compound  method  remark  electron barrier from the first layer into the second layer [eV]
InAs0.3125P0.6875/InP on GaSb(110)  ML-HSE06+SOC  this method failed a lab check  0.09
InxGa1−xAs (x = 0.9375)/GaAs1−xSbx (x = 0.4375) interface on a (001) InP substrate  ML-HSE06+SOC  this method failed a lab check  0.58
GaAs/MgSe on GaAs(001)  ML-HSE06+SOC  this method failed a lab check  0.39
AlAs0.4375P0.5625/Al0.25Ga0.75As0.9375P0.0625 on GaAs(001)  ML-HSE06+SOC  this method failed a lab check  0.38
In0.6875Ga0.3125As/In0.25Ga0.75As0.75Sb0.25 on In0.375Ga0.625As(001)  ML-HSE06+SOC  this method failed a lab check  0.29
HgxMg1−xTe (x = 0.6875)/MgTe interface on a (001) CdTe substrate  ML-HSE06+SOC  this method failed a lab check  1.57
ZnxCd1−xSe (x = 0.6875)/Zn0.25Mg0.75S0.375Se0.625 interface on a (001) GaP0.8125Sb0.1875 substrate  ML-HSE06+SOC  this method failed a lab check  0.59
Si1−xGex (x = 0.6875)/Si1−xGex (x = 0.5) interface on a (001) Ge substrate  ML-HSE06+SOC  this method failed a lab check  -0.20
GaSb/Hg0.375Mg0.625Se0.8125Te0.1875 interface on a (001) InAs substrate  ML-HSE06+SOC  this method failed a lab check  -0.44
InxAl1−xAs (x = 0.8125)/InxAl1−xP (x = 0.75) interface on a (001) GaAs substrate  ML-HSE06+SOC  this method failed a lab check  0.55
ZnxCd1−xS (x = 0.3125)/Al0.1875Ga0.8125As0.5625Sb0.4375 interface on a (001) InP substrate  ML-HSE06+SOC  this method failed a lab check  0.42
GaAs0.875P0.125/Zn0.625Cd0.375S0.5Se0.5 on GaAs(001)  ML-HSE06+SOC  this method failed a lab check  -0.26